trigonal K₂IrC₂ (space group P-3m1)
functional: ML-r²SCAN
formation energy with spin-orbit coupling: 0.0 eV/atom

monoclinic ordered Zn₀.₄Cd₀.₆SiPd₂ (space group Pm)
functional: ML-r²SCAN
rms Fermi velocity: 5.9 ×10⁵ m/s

monoclinic Pb₄MgSeS₄ (space group C2/m)
functional: ML-r²SCAN+rVV10
net moment: 0.00 μB per atom

triclinic SrCu₂GaF₈ (space group P-1)
functional: ML-r²SCAN
universal anisotropy index: 3